Estimates for ideal, clean interfaces

compound; theory; remark; work of separation [J/m²]
TeO3(10-11) [R-3c] covered by Mo(110) [Im-3m]; ML-predicted r2SCAN+rVV10; this method failed a lab check: work of separation; 5.5
Pm-3m Ti3AlN(111) on Im-3m Na(110); ML-predicted r2SCAN+rVV10; -; 1.2
Al5C3N(0001) [P63/mmc] covered by YPO4(100) [I41/amd]; ML-predicted r2SCAN+rVV10; -; 1
CoAl(110) [Pm-3m] covered by LaPb3(110) [Pm-3m]; ML-predicted r2SCAN+rVV10; -; 2
HfGeO4(001) [I41/a] covered by Ta3Al2C(100) [P4132]; ML-predicted r2SCAN+rVV10; this method failed a lab check: work of separation; 2.4
TbNiSb(110) [F-43m] covered by FeAl6(100) [Cmcm]; ML-predicted r2SCAN+rVV10; this method failed a lab check: work of separation; 2.1
Ca(111) on a Ga2O3(0001) (corundum type) substrate; ML-predicted r2SCAN+rVV10; this method failed a lab check: a work of adhesion's change between two substrates; 2.5
CaMg2As2(0001) [P-3m1] covered by LaPd3(111) [Pm-3m]; ML-predicted r2SCAN+rVV10; this method failed a lab check: work of separation; 1.4